This document contains no calculations or measurements, only machine-learned estimates of what each named method would give. Some random noise has been added.

At the estimated r²SCAN level, the separation energy per unit area (after relaxation, impurity kept on the side that minimizes the energy) for Al₂SiO₅ (001) (andalusite structure) covered first with B at an areal density of 12.3 nm^-2 and then with Ru (0001) (remark: not checked against measurements) is 1.18 J/m^2.
The complex binding energy (neutral defects, positive = bound) obtained with estimated HSE for the F_O–Nb_Ge pair in α-quartz GeO2 is 0.6 eV.
Estimated r²SCAN puts the bulk-to-interface segregation energy for O at an interstitial site at the junction of a-ErLaO₃ and Si (001) (remark: an idealized interface; a learned potential made the glass) at -1.62 eV.
Estimated HSE | the Mn–N complex (Mn_i–N_i) in diamond-cubic Ge (Fd-3m, #227) | binding energy Eb (energy released on pairing) for neutral defects | about 2.11 eV
Based on estimated HSE, the pair binding energy (isolated defects minus complex) for neutral defects for the Au_i–Ba_Ge pair in zinc blende SiGe (F-43m, #216, compositionally ordered alloy) is estimated at 2.21 eV.
The estimated r²SCAN result for the impurity-modified work of separation of TiC (110) (rock salt structure) coated with NiAl (110), with P at 8.8 atoms per nm² at the boundary (remark: not checked against measurements) is 1.1 J/m^2.
Next is the (Pd_Ge + Be_Si) complex in zincblende Si₀.₅Ge₀.₅ (F4̄3m, No. 216, an ordered alloy), where estimated HSE puts the binding energy of the complex (neutral defects, energy cost of separating the pair) at about 0.4 eV.
Note that the estimated r²SCAN segregation energy (energy change on moving the dopant from inside the semiconductor to its most stable interface site) for the Al_i defect at the interface between Gd₅Si₃ and Si (111) (remark: an idealized interface) is -2.7 eV.
Next is Fe (110) on Ni₂Si (210) (Co2Si structure) with 0.45 ML of H between them (remark: this method has passed no lab check, and failed one on pairs that react), where estimated r2SCAN+rVV10 puts the relaxed interfacial work of separation at 3.2 J/m^2.
We consider a Br-for-As substitution next to a La-for-B substitution in cubic boron arsenide (F4̄3m), for which the estimated HSE binding energy of the complex (> 0 is attractive) for neutral pair from neutral constituents is 1.8 eV.
When the Pt interstitial at the interface that Si (001) forms with Ti₂Cu₃ (remark: an idealized interface) is treated with estimated r²SCAN, the segregation energy (minimum dopant energy over interface sites minus its energy within the semiconductor) is about -3.39 eV.
The table lists the estimated r2SCAN+rVV10 relaxed separation work for a layer of Pd (001) on a substrate of SrMoO₃ (110) (cubic perovskite structure) with an amount of B equivalent to 0.42 ML sandwiched between them (remark: this method has passed no lab check, and failed one on pairs that react) as 1.74 J/m^2.
